Estimated by a model fitted to DFT

[surrogate r2SCAN+rVV10] TiB(001)/LaSn3(100): separation work = 2.75 J m⁻²
[surrogate r2SCAN+rVV10] Ir(111) on top of anti-rutile-type Ti2N(110) (remark: this method has passed no lab check, and failed one on pairs that react): ideal work of separation (W_sep) = 4.46 J m⁻²
[surrogate r2SCAN+rVV10] CuMnAs(100)/Hf(10-11): separation work = 3.35 J m⁻²
[surrogate r2SCAN+rVV10] Ir(110)/ZrRu(100): separation work = 5.59 J m⁻²
[surrogate r2SCAN+rVV10] Hf(0001) on top of O-ended delafossite-type PtCoO2(0001) (remark: this method has passed no lab check, and failed one on pairs that react): ideal work of separation (W_sep) = 5.91 J m⁻²
[surrogate r2SCAN+rVV10] I4/mmm NbPd3(001) on Im-3m Li(100): separation work = 2.37 J m⁻²
[surrogate r2SCAN+rVV10] ZrS(001)/ZrSi(010): separation work = 1.86 J m⁻²
[surrogate r2SCAN+rVV10] ScB12(111)/YMg(100): separation work = 4.46 J m⁻²
[surrogate r2SCAN+rVV10] CuAu(101)/ZnSe2(100) (remark: this method failed a lab check: work of separation): separation work = 1.08 J m⁻²
[surrogate r2SCAN+rVV10] TiTc(100)/In(001): separation work = 3.16 J m⁻²
[surrogate r2SCAN+rVV10] Ce(001) on top of orthorhombic perovskite-type CaZrO3(001) (remark: this method failed a lab check: a work of adhesion's change between two substrates): ideal work of separation (W_sep) = 1.62 J m⁻²
[surrogate r2SCAN+rVV10] Pm-3n W(111) on Fm-3m Pt(111): separation work = 6.24 J m⁻²
[surrogate r2SCAN+rVV10] K(110) on top of rock salt-type TiC(001) (remark: this method has passed no lab check, and failed one on pairs that react): ideal work of separation (W_sep) = 0.66 J m⁻²
[surrogate r2SCAN+rVV10] LaSF(101)/ZnCl2(010): separation work = 0.7 J m⁻²
[surrogate r2SCAN+rVV10] KPrO2(10-14)/tetragonal ZrO2(100): separation work = 1.52 J m⁻²
[surrogate r2SCAN+rVV10] PtP2(110)/monoclinic Al2O3(100): separation work = 0.35 J m⁻²